Surrogate-model predictions

## Ba₂TiSi₂O₈ (100) with a ScAl₃ (111) overlayer
surrogate r2SCAN+rVV10 results
remark: this method failed a lab check: work of separation
work of separation: 0.95 J/m²

## Al (111) with a Pd₂Si (11-21) overlayer
surrogate r2SCAN+rVV10 results
work of separation: 2.69 J/m²

## BaGeF₆ (01-12) with an YZn (100) overlayer
surrogate r2SCAN+rVV10 results
remark: this method failed a lab check: work of separation
work of separation: 1.25 J/m²

## KH (100) with a PbZrO₃ (001) overlayer
surrogate r2SCAN+rVV10 results
work of separation: 1.51 J/m²

## SnO (001) with a Hf₅Si₃ (10-10) overlayer
surrogate r2SCAN+rVV10 results
remark: this method failed a lab check: work of separation
work of separation: 1.5 J/m²

## LaMg₂ (111) with a Sc₃InN (110) overlayer
surrogate r2SCAN+rVV10 results
work of separation: 1.55 J/m²

## ZnGeN₂ (100) with a Nb₂B₃ (010) overlayer
surrogate r2SCAN+rVV10 results
remark: this method failed a lab check: work of separation
work of separation: 3.07 J/m²

## Sr (10-11) with a CoSi₂ (111) overlayer
surrogate r2SCAN+rVV10 results
work of separation: 2.23 J/m²

## Yb (110) with a Mo₂B (001) overlayer
surrogate r2SCAN+rVV10 results
work of separation: 2.33 J/m²

## AlInP₂ (100) [zincblende (110)] with a Zr₅Al₃C (10-10) overlayer
surrogate r2SCAN+rVV10 results
remark: this method failed a lab check: work of separation
work of separation: 2.04 J/m²

## Ag₃PS₄ (010) with a SrMg₂As₂ (0001) overlayer
surrogate r2SCAN+rVV10 results
work of separation: 0.74 J/m²

## Y₃Ge₄ (001) with a TiAl (110) overlayer
surrogate r2SCAN+rVV10 results
work of separation: 2.09 J/m²

## LiCoO₂ (0001) with a Pt (100) overlayer
surrogate r2SCAN+rVV10 results
remark: this method failed a lab check: work of separation
work of separation: 1.24 J/m²

## Sr (001) in contact with MgB₂ (10−11)
surrogate r2SCAN+rVV10 results
remark: this method has passed no lab check, and failed one on pairs that react
work of separation: 1.55 J/m²

## BaBiO₃ (111) with a SrCl₂ (110) overlayer
surrogate r2SCAN+rVV10 results
work of separation: 0.79 J/m²

## YPtSb (100) with a CdTe (100) overlayer
surrogate r2SCAN+rVV10 results
work of separation: 1.19 J/m²

## PdSe₂ (001) with a TiB₂ (10-12) overlayer
surrogate r2SCAN+rVV10 results
remark: this method failed a lab check: work of separation
work of separation: 2.71 J/m²

## WB₂ (0001) with a Co₂Si (100) overlayer
surrogate r2SCAN+rVV10 results
work of separation: 5.57 J/m²

## Pm-3m LiTl(110) on I-4 ZnGa2S4(100)
surrogate r2SCAN+rVV10 results
remark: this method failed a lab check: work of separation
work of separation: 0.94 J/m²

## B₆P (10-11) with a TiN (100) overlayer
surrogate r2SCAN+rVV10 results
remark: this method failed a lab check: work of separation
work of separation: 1.78 J/m²

## PbSe (100) with a Cr₃Si (100) overlayer
surrogate r2SCAN+rVV10 results
remark: this method failed a lab check: work of separation
work of separation: 2.29 J/m²

## Cs (110) with a HfN (100) overlayer
surrogate r2SCAN+rVV10 results
work of separation: 0.33 J/m²

## CaMg₂Sb₂ (0001) with a NbSe₂ (0001) overlayer
surrogate r2SCAN+rVV10 results
remark: this method failed a lab check: work of separation
work of separation: 0.71 J/m²

## CdZnTe₂ (112) [zincblende (110)] with an Ag₂MoO₄ (110) overlayer
surrogate r2SCAN+rVV10 results
work of separation: 0.81 J/m²